Estimates for ideal, clean interfaces

Within ML-predicted r2SCAN+rVV10, C2/m Ni3Sn4(001) on Pm-3m HoTl(110) is found to have an ideal work of separation of 2.17 J m-2.

P4/nmm ZrS(001) on Cmcm ZrSi(010) was studied in ML-predicted r2SCAN+rVV10, where its ideal work of separation equals 1.86 J m-2.

hexagonal LaZn5 (0001) on a 413 MAX phase AlTi4N3 (0001) substrate was studied in ML-predicted r2SCAN+rVV10, where its ideal work of separation equals 3.88 J m-2.

Within ML-predicted r2SCAN+rVV10, fcc Au (111) on an orthorhombic SrSi6N8 (110) substrate (remark: this method failed a lab check: work of separation) is found to have an ideal work of separation of 2.02 J m-2.

β-Ta2N (11-2-1) on a tetragonal CrO2 (100) substrate was studied in ML-predicted r2SCAN+rVV10, where its ideal work of separation equals 3.49 J m-2.

Fm-3m Rh(110) on P-6m2 LiPd(10-10) was studied in ML-predicted r2SCAN+rVV10, where its ideal work of separation equals 3.41 J m-2.

Within ML-predicted r2SCAN+rVV10, P6222 TaGe2(0001) on Pnma PtSi(101) is found to have an ideal work of separation of 2.81 J m-2.

Within ML-predicted r2SCAN+rVV10, I41md NbP(001) on P63/mmc Hf(10-11) is found to have an ideal work of separation of 4.32 J m-2.

Within ML-predicted r2SCAN+rVV10, the LaInO3 (010)–Fe (110) interface (remark: this method failed a lab check: a work of adhesion's change between two substrates) is found to have an ideal work of separation of 2.44 J m-2.

Within ML-predicted r2SCAN+rVV10, SiO2 (001) [I-42d] on a tetragonal AgYTe2 (100) substrate is found to have an ideal work of separation of 1.35 J m-2.

orthorhombic V6Si5 (010) on a hexagonal Hf (10-11) substrate was studied in ML-predicted r2SCAN+rVV10, where its ideal work of separation equals 4.32 J m-2.

Within ML-predicted r2SCAN+rVV10, tetragonal Cu2ZnGeS4 (110) on a cubic Ar (111) substrate is found to have an ideal work of separation of 0.13 J m-2.

brownmillerite Ba2In2O5 (100) on a tetragonal LaOBr (001) substrate was studied in ML-predicted r2SCAN+rVV10, where its ideal work of separation equals 0.91 J m-2.

Within ML-predicted r2SCAN+rVV10, PbFCl-type LaSF (001) on a cubic AgCl (100) substrate is found to have an ideal work of separation of 0.88 J m-2.

P-3m1 SrMg2Bi2(0001) on P63/mmc GaSe(0001) was studied in ML-predicted r2SCAN+rVV10, where its ideal work of separation equals 0.25 J m-2.

orthorhombic Pd2B (110) on an orthorhombic V3B4 (001) substrate was studied in ML-predicted r2SCAN+rVV10, where its ideal work of separation equals 3.63 J m-2.

P6/mmm MgB2(10-10) on Pnma NiSi(111) was studied in ML-predicted r2SCAN+rVV10, where its ideal work of separation equals 3.77 J m-2.

Within ML-predicted r2SCAN+rVV10, Fm-3m Ag(110) on P4/nmm BiOCl(001) (remark: this method failed a lab check: work of separation) is found to have an ideal work of separation of 0.53 J m-2.

I41/amd TbPO4(110) on Pmn21 Cu2CdSiS4(110) was studied in ML-predicted r2SCAN+rVV10, where its ideal work of separation equals 0.59 J m-2.

Within ML-predicted r2SCAN+rVV10, pyrite-type CuS2 (110) on a hexagonal InGaO3 (0001) substrate (remark: this method failed a lab check: work of separation) is found to have an ideal work of separation of 0.81 J m-2.

Within ML-predicted r2SCAN+rVV10, rhombohedral Y2C (0001) on an orthorhombic Ru2Si (100) substrate is found to have an ideal work of separation of 3.61 J m-2.

CsCl-type TmTl (110) on a rhombohedral NaLuS2 (10-14) substrate was studied in ML-predicted r2SCAN+rVV10 (remark: this method failed a lab check: work of separation), where its ideal work of separation equals 1.09 J m-2.

Sr(111) on Sr-ended SrMoO3(001) (cubic perovskite structure) was studied in ML-predicted r2SCAN+rVV10 (remark: this method has passed no lab check, and failed one on pairs that react), where its ideal work of separation equals 0.92 J m-2.

bcc K (111) on a cubic TiRu (111) substrate was studied in ML-predicted r2SCAN+rVV10, where its ideal work of separation equals 1.32 J m-2.

the LiTaO3 (11−20)–Co (0001) interface was studied in ML-predicted r2SCAN+rVV10 (remark: this method failed a lab check: a work of adhesion's change between two substrates), where its ideal work of separation equals 1.55 J m-2.

Within ML-predicted r2SCAN+rVV10, cubic ScB12 (110) on a cubic CeO2 (110) substrate (remark: this method failed a lab check: work of separation) is found to have an ideal work of separation of 2.73 J m-2.

Within ML-predicted r2SCAN+rVV10, Pnma CoB(110) on I4/mmm Ba2ZrO4(001) (remark: this method failed a lab check: work of separation) is found to have an ideal work of separation of 1.11 J m-2.

P21/m HfSe3(001) on Fd-3m Ca2Ta2O7(110) was studied in ML-predicted r2SCAN+rVV10, where its ideal work of separation equals 0.31 J m-2.

orthorhombic Hf3AlN (010) on a hexagonal Hf3Al3C5 (0001) substrate was studied in ML-predicted r2SCAN+rVV10, where its ideal work of separation equals 3.55 J m-2.

Within ML-predicted r2SCAN+rVV10, cubic Y3Al5O12 (100) on an orthorhombic FeP2 (101) substrate is found to have an ideal work of separation of 1.08 J m-2.

tetragonal NbPd3 (001) on a tetragonal K2PtCl4 (111) substrate was studied in ML-predicted r2SCAN+rVV10 (remark: this method failed a lab check: work of separation), where its ideal work of separation equals 2.07 J m-2.

Pm-3m ThTe(110) on F-43m GaAs(100) was studied in ML-predicted r2SCAN+rVV10 (remark: this method failed a lab check: work of separation), where its ideal work of separation equals 1.57 J m-2.